ML-r²SCAN+rVV10 predicts that non-crystalline 29.1Sc2O3–50.7HfO2–20.1Ta2O5 (mol%) (remark: a learned potential made the glass) has a ρ of 7.2 g/cm³. ML-r²SCAN+rVV10 predicts that amorphous Ga22Sb23Se31Te24 (remark: a learned potential made the glass) has a ρ of 5.3 g/cm³. ML-r²SCAN+rVV10 gives non-crystalline 50.8TiO2–45.6GeO2–3.6Y2O3 (mol%) (remark: a learned potential made the glass) a ρ of 4.1 g/cm³. ML-r²SCAN+rVV10 predicts that non-crystalline Si0.89Sr0.11O0.793N0.732 (remark: a learned potential made the glass) has a ρ of 2.9 g/cm³. ML-r²SCAN+rVV10 gives amorphous Sb29Ge11Se48S12 (remark: a learned potential made the glass) a ρ of 4.7 g/cm³. ML-r²SCAN+rVV10 gives non-crystalline Sn22Ga9Te54S15 (remark: a learned potential made the glass) a ρ of 5.4 g/cm³. ML-DFT-r2SCAN gives amorphous Fe56B22Ni22 (remark: a learned potential made the glass) a ρ of 7.6 g/cm³. ML-r²SCAN+rVV10 predicts that amorphous Ni52Ta48 oxide (remark: a learned potential made the glass) has a ρ of 7.2 g/cm³. ML-r²SCAN+rVV10 gives amorphous Cu87La8P5 oxide (remark: a learned potential made the glass) a ρ of 5.6 g/cm³. ML-r²SCAN+rVV10 predicts that non-crystalline 85.7TeO2–9.7La2O3–4.6Al2O3 (mol%) (remark: a learned potential made the glass) has a ρ of 5.5 g/cm³. ML-r²SCAN+rVV10 gives amorphous In73Ge17Zn7Sn3 oxide (remark: a learned potential made the glass) a ρ of 6.4 g/cm³. ML-r²SCAN+rVV10 predicts that non-crystalline 62HfO2–18SiO2–12TiO2–8GeO2 (mol%) (remark: a learned potential made the glass) has a ρ of 7.1 g/cm³.